Surrogate-model predictions

| Compound | Symmetry | Case | Functional | Result |
|---|---|---|---|---|
| m-ZrO2 | - | (Ba_{Zr} + Cl_{O}) complex | ML-HSE06 | binding energy (positive if they attract) (Ba_Zr(+1) + Cl_O(+3) → Ba_Zr–Cl_O(+4)) 0.77 eV |
| monoclinic HfO2 | P21/c, No. 14 | (Co_{i} + F_{i}) complex | ML-predicted HSE06 | binding energy (positive if they attract) (between neutral defects) 3.37 eV |
| ordered Hf0.5Zr0.5O2 | Pc, No. 7 | (B_{Zr} + La_{Zr}) complex, ordered alloy | ML-estimated HSE06 | binding energy (positive if they attract) (between neutral defects) 1.57 eV |
| corundum (Al2O3) | - | (Fe_{Al} + Li_{Al}) complex | surrogate HSE06 | binding energy (positive if they attract) (Fe_Al(0) + Li_Al(-2) → Fe_Al–Li_Al(-2)) 0.26 eV |